Pd(001) on GaPO4(01−12) (berlinite structure); ML-r2SCAN+rVV10 with HSE06 band edges; electron Schottky barrier 2.8 eV
Sc2WO6 in P212121; ML-r2SCAN; average LTC at 300 K excluding isotope scattering, from r2SCAN Boltzmann transport calculations 4 W/m·K
CePtBi in F-43m; ML-r2SCAN+rVV10 and HSE06; ε(0) 22
NaPr(SeO4)2 in P-1, substitutional vanadium impurity at the oxygen site; ML-r2SCAN with HSE06 band edges (remark: further charges may be stable; 4f levels left out); transition level ε(+/0) measured from the VBM 3.5 eV
RbEuCl3 in I4/mcm; ML-r2SCAN+rVV10; predicted electronic band gap 1.0 eV
spinel-structured MgGa2O4(001)/CuPd(110) interface; ML-r2SCAN+rVV10 with HSE06 band edges; electron Schottky barrier 1.9 eV
KBi2InS5 in Cmc21, substitutional tin impurity at the indium site; ML-r2SCAN with HSE06 band edges (remark: further charges may be stable); transition level ε(0/-) measured from the VBM 1.6 eV
SrAs2O6 in C2/c, (021) surface; ML-r2SCAN; surface formation energy 0.5 J m-2
InxGa1−xP (x = 0.125)/Ge interface on a (001) GaAs substrate; ML-HSE06+SOC (remark: this method failed a lab check); conduction band offset Ec(Ge) − Ec(In0.125Ga0.875P) -0.1 eV
Pd2Au3Bi2 in P-1; ML-r2SCAN; predicted electronic band gap 0.0 eV
Sr3Sn on amorphous ZrO2 with 2 O/nm² between them; ML-r2SCAN (remark: a learned potential made the glass; this method failed a lab check); effective work function 3.5 eV
KNdS2(0001)/KAgO(101) heterojunction; ML-r2SCAN+rVV10 with HSE06 band edges (remark: 4f levels left out); valence band offset Ev(KNdS2) − Ev(KAgO) -0.1 eV
PbGe3Cl8 in R-3m; ML-r2SCAN+rVV10; mh* 2.2 m_0
CaCuMgF6 in P-31c; ML-HSE06; predicted electronic band gap 4.4 eV
InMo3Re3Te6Se2 in R3; ML-HSE06; predicted electronic band gap 1.1 eV
Nd3AgBiTe2Se6(001) slab in P4mm; ML-r2SCAN; work function 5.2 eV
TaN-ended ε-Fe2N-structured Ta2N(11−21)/Al(111) interface; ML-r2SCAN+rVV10 (remark: this method failed a lab check); reversible work per unit area to separate the interface into two free surfaces 3.1 J m-2
LiCu12 in Im-3; ML-r2SCAN; E_f 0.0 eV atom⁻¹
a-Si0.6Sc0.4O1.8/Si3Ge; ML-r2SCAN with hybrid band edges (remark: a learned potential made the glass; this method failed a lab check); conduction band offset Ec(Si0.6Sc0.4O1.8) − Ec(Si3Ge) 2.6 eV
Sc0.36Y0.31Si0.26Al0.07O1.63 glass; ML-r2SCAN (remark: a learned potential made the glass); energy of formation -3.5 eV atom⁻¹
BaNiPtS6 in C2/m; ML-r2SCAN; shear modulus G 20 GPa
Ti5HgB8(0001) slab in P-6m2; ML-r2SCAN; work function 4.5 eV
Sr3Al2O6 in R3; ML-r2SCAN+U (remark: without LO-TO splitting); ω_max(Γ) 865 1/cm
amorphous As89La11 oxide; ML-r2SCAN with HSE06's shift (remark: a learned potential made the glass; this method failed a lab check); predicted band gap energy by the Tauc method 4.5 eV